Values estimated by a neural network for possibly hypothetical materials:

lithium bismuth holmium selenide (Li3Bi2HoSe6) (R32, no. 155)
functional: ML-r2SCAN + spin-orbit coupling
valence spin splitting: 32.1 meV

Ca16 O1 Se3 Te12 (C2, no. 5)
functional: ML-r2SCAN + spin-orbit coupling
valence spin splitting: 0.0 meV

C21H16FN (P-1, no. 2)
functional: ML-r2SCAN + spin-orbit coupling
valence spin splitting: 0.0 meV

Be1 Ga1 P3 Si1 (P222, no. 16)
functional: ML-r2SCAN + spin-orbit coupling
valence spin splitting: 0.0 meV

At2 Ba2 O2 Sr1 (C2/m, no. 12)
functional: ML-r2SCAN + spin-orbit coupling
valence spin splitting: 0.0 meV

Be1 Hf1 Lu1 O6 Sc1 (P21, no. 4)
functional: ML-r2SCAN + spin-orbit coupling
valence spin splitting: 4.8 meV

C1 Ca2 N4 W1 (P3m1, no. 156)
functional: ML-r2SCAN + spin-orbit coupling
valence spin splitting: 0.5 meV

Ag1 Ca2 Pa1 S3 Se2 (P-6c2, no. 188)
functional: ML-r2SCAN + spin-orbit coupling
valence spin splitting: 0.1 meV